The following values are all machine-learning estimates of the named functional's results, rather than calculations or measurements. Some random noise has been added.

Note that the estimated HSE06 interstitial trapping energy (energy before capture minus energy after, neutral charge states throughout) for the defect in diamond cubic Si made by adding the Hf interstitial to a vacancy whose nearest neighbours include two C is about 5.1 eV.
Estimated r2SCAN | one Cl atom in an interstitial position at the plane of contact between lead and silicon(001) (remark: an idealized interface) | segregation energy (minimum dopant energy over interface sites minus its energy within the semiconductor) | -4.8 eV
In estimated r2SCAN, the film-substrate work of separation (including relaxation, with the impurity remaining on the surface where it is more stable) associated with tungsten(110)/TaN-terminated tungsten carbide-type tantalum nitride (10-11) with Mg at an areal density of 12.2 nm^-2 between film and substrate (remark: not checked against measurements) is about 2.4 J m⁻².
In this work, the neutral-interstitial binding energy for Ti at an interstitial site attached to a dopant-vacancy complex of composition Mg3V in Si at the estimated HSE06 level is 2.4 eV.
In this work, the relaxed work of separation for the interface between gold(001) and TaN-terminated ditantalum nitride (10-11) containing S at a dose of 1.1e15 cm^-2 (remark: not checked against measurements) at the estimated r2SCAN level is about 0.5 J m⁻².
In the estimated r2SCAN+rVV10 description of the barium(110)/scandium oxide (110) junction incorporating Si at 1.38 monolayer coverage (remark: this method failed a lab check: a work of adhesion's change between two substrates), the relaxed film-substrate work of separation is 0.9 J m⁻².
Estimated r2SCAN+rVV10 predicts the relaxed work of separation (impurity left on the energetically preferred surface) for the interface between molybdenum(110) and lanthanum aluminate (10-14) containing 9.9 O atoms per square nanometre (remark: this method failed a lab check: a work of adhesion's change between two substrates) to be 1.93 J m⁻².
In the estimated r2SCAN description of a layer of indium(101) on a substrate of lithium fluoride (001) with 10.9 atoms/nm² of F sandwiched between them (remark: not checked against measurements), the relaxed separation energy per unit area is 0.1 J m⁻².
The predicted total association energy (energy released when the vacancy and all dopants come together, all species neutral) for the vacancy-centred Bi2AsV cluster in germanium, using estimated HSE06, is 4.7 eV.
At the estimated r2SCAN level, the dopant segregation energy (best interface site relative to the semiconductor interior, negative if the interface is preferred) for the S_Si substitutional defect at the buried interface of gold-covered SiGe(001) (remark: an idealized interface) is -1.60 eV.
This section concerns a nitrogen–tin defect pair (N_i–Sn_Si) in zinc-blende Si0.5Ge0.5 (an ordered alloy), whose E_bind (neutral pair from neutral constituents, positive if bound) in estimated HSE06 is 0.5 eV.
Estimated HSE06 | the complex formed by Cl at an interstitial site and substitutional Nb in Ge (germanium) | binding energy for neutral defects (positive if bound) | 2.3 eV
As for a defect pair of an interstitial Cu atom and an interstitial Cl atom (Cuᵢ–Clᵢ) in monoclinic Ga₂O₃, the binding energy of the complex for neutral defects (energy released on pairing) with estimated HSE06 comes out at 2.3 eV.
